TiNiB (titanium nickel boride) in Cmcm, no. 63 by ML-HSE06 -> predicted band gap E_g 0.00 eV
Ba3CuScZrO7 in P4/nmm by ML-HSE06 -> predicted band gap E_g 3.38 eV
SbV4O8F in P4mm, no. 99 by ML-HSE06 -> predicted band gap E_g 2.08 eV
Sn2Si3SbI in Fdd2, no. 43 by ML-HSE06 -> predicted band gap E_g 0.71 eV
InZrSbO6 in Pnc2, no. 30 by ML-GW (G0W0@r2SCAN) -> predicted band gap E_g 4.73 eV
CaBe2Al2N4 in P4/m by ML-DD-r2SCANH with spin-orbit coupling -> predicted band gap E_g 4.86 eV
Sr2GaSiN in Cmc21, no. 36 by ML-HSE06 -> predicted band gap E_g 0.05 eV
Y15Si5Ag5Te14Se21 in P63, no. 173 by ML-DD-r2SCANH with spin-orbit coupling -> predicted band gap E_g 1.78 eV
LiZrVO4 (lithium zirconium vanadium oxide) in Imma, no. 74 by ML-GW (G0W0@r2SCAN) -> predicted band gap E_g 1.99 eV
C2H8FN4O4P in Cc, no. 9 by ML-HSE06 -> predicted band gap E_g 6.55 eV
TlSb4F13 in I-4, no. 82 by ML-HSE06 -> predicted band gap E_g 5.91 eV
HoAgMo2O8 (holmium silver molybdenum oxide) in P-1, no. 2 by ML-HSE06 (remark: 4f levels left out) -> predicted band gap E_g 3.17 eV
Sr2SnGeTe4 in I4/mmm by ML-HSE06 -> predicted band gap E_g 0.66 eV
RaLiGeB3S8 in Cc, no. 9 by ML-HSE06 -> predicted band gap E_g 3.49 eV
MoRe2As7 (molybdenum rhenium arsenide) in Cmce, no. 64 by ML-HSE06 -> predicted band gap E_g 0.07 eV
LuNb2N3 in R-3m by ML-HSE06 -> predicted band gap E_g 0.00 eV
CaHfSi2O7 in P21/m, no. 11 by ML-HSE06 -> predicted band gap E_g 6.92 eV
CsBiTe2 (cesium bismuth telluride) in Fdd2, no. 43 by ML-HSE06 -> predicted band gap E_g 1.35 eV
intermetallic Co3VSn8 in P2/m, no. 10 by ML-HSE06 -> predicted band gap E_g 0.00 eV
intermetallic ScRhGa4 in F-43m, no. 216 by ML-HSE06 -> predicted band gap E_g 0.00 eV
PbTm2CoO5 (lead thulium cobalt oxide) in Pnma, no. 62 by ML-HSE06 (remark: 4f levels left out) -> predicted band gap E_g 3.21 eV
Mn4PS2Cl in C2 by ML-HSE06 -> predicted band gap E_g 2.39 eV
HfNbO4 (hafnium niobium oxide) in P21/c, no. 14 by ML-HSE06 -> predicted band gap E_g 1.26 eV
K2SrP2O7 in P21/c, no. 14 by ML-HSE06 -> predicted band gap E_g 6.81 eV
Ba2AgAs (barium silver arsenide) in Cmcm, no. 63 by ML-HSE06 -> predicted band gap E_g 0.00 eV
Hf2Tl3Ni3F17 in P-1 by ML-HSE06 -> predicted band gap E_g 5.35 eV
Mg2P2O7 in C2/m, no. 12 by ML-HSE06 -> predicted band gap E_g 7.51 eV
Ba2Sn4(OH)2S5 in Cm by ML-HSE06 -> predicted band gap E_g 1.97 eV
AlVO4 (aluminum vanadium oxide) in P3121, no. 152 by ML-G0W0 with spin-orbit coupling -> predicted band gap E_g 6.66 eV
La2Mg3N4 in P3m1 by ML-HSE06 -> predicted band gap E_g 2.00 eV
Zn4Ag3P3S13 in P4/mmm, no. 123 by ML-QSGW -> predicted band gap E_g 4.09 eV
Pb2CdO2Cl2 in C2/m, no. 12 by ML-HSE06 -> predicted band gap E_g 3.40 eV